These calculated values have been blurred a little, so none is exact

monoclinic gallium(III) oxide, Li–Ca complex (Li_i–Ca_Ga) by approximate DFT-HSE06 => association energy (Ca_Ga^{-} + Li_i^{+} → (Ca_Ga–Li_i)^{0}, positive = bound) 1.29 eV
silicon-I, O–Se complex (O_i–Se_Si) by approximate DFT-HSE06 => association energy (Se_Si^{0} + O_i^{0} → (Se_Si–O_i)^{0}, positive = bound) 0.18 eV
HfZrO4 (Pc), Ta on Hf's site next to interstitial O, an ordered alloy by approximate DFT-HSE06 (remark: the host may rearrange around Ta_Hf–O_i(-7); Ta_Hf–O_i(-7) may not be converged; some electrons of Ta_Hf–O_i(-7) may be the host's own; Ta_Hf(-5) may not be converged) => association energy (Ta_Hf^{5-} + O_i^{2-} → (Ta_Hf–O_i)^{7-}, positive = bound) -0.32 eV
monoclinic ZrO2 (P21/c), Ba on Zr's site by approximate DFT-HSE06 (remark: the host may rearrange around Ba_Zr(+2); the host may rearrange around Ba_Zr(+1); a lower state of Ba_Zr(+1) may be missing; a lower state of Ba_Zr(+2) may be missing) => transition level ε(2+/+) measured down from the CBM 5.32 eV